Estimates, from a fitted model

For each compound: ML-estimated band gap [eV]; ML-estimated Young modulus [GPa]; ML-estimated thermal conductivity λ [W/(cm K)]; ML-estimated Debye temperature [K]; ML-estimated formation enthalpy per atom [eV per atom]
CsNi2B3O7: 3.7 84 0.0381 402 -2.18
Sr2CdO3: 3.4 137 0.0294 392 -2.48
Sb0.59In0.41SeI: 1.7 26.0 0.0056 139 -0.39
TlSe2Rh: 0.33 65 0.0139 180 -0.45
Cd0.6Sn0.4Se: 1.1 46.7 0.0059 186 -0.53
Ca0.75Sr0.25O: 6.2 174 0.082 558 -3.23
Cu1.88Cd0.04O0.9N0.18: 2.1 55 0.0185 242 -0.42
Sc3C6N11: 3.9 78 0.077 455 -0.57
BaCu0.1Li1.9SnSe4: 1.9 42.9 0.0115 209 -1.29
K2Hg3Si0.02Ge1.98S8: 2.7 32.9 0.0058 174 -0.65
Li0.3Ag2.7PO4: 2.8 43.6 0.0088 234 -1.40
dysprosium indate: 3.7 172 0.091 406 -2.92
SrHgSnO4: 3.0 116 0.0204 316 -1.96
Gd0.95Eu0.05BSb2O8: 3.5 139 0.0453 407 -2.35
Fe0.79Cu0.21Se: 0.67 48.5 0.0403 216 -0.37
YB(SbO4)2: 3.6 149 0.0472 444 -2.37
SmCuSeS: 2.0 87 0.0120 264 -1.52
AgAsSO: 2.4 38.0 0.0064 205 -0.58
Rb2TeBr4I2 (space group Fm-3m): 1.6 17.8 0.00444 123 -1.04
InAg(PO3)2: 3.6 83 0.0242 360 -2.06
Ga2SnPbSe6: 1.7 41.2 0.0068 181 -0.59
CsV2O6: 2.3 45.4 0.0170 272 -2.34
Na3PtBrCl6O21: 3.5 27.1 0.0123 244 -0.44
Si4Os: 0.58 251 0.138 502 -0.27